# Neural-network predictions for real and hypothetical materials

compound & space group & system & theory & lattice part of the thermal conductivity along c [W m-1 K-1] \\
\hline
NaSr$_{4}$SiS$_{4}$ & Ccce & at T = 300 K & ML-DFT-r2SCAN & 3.4 \\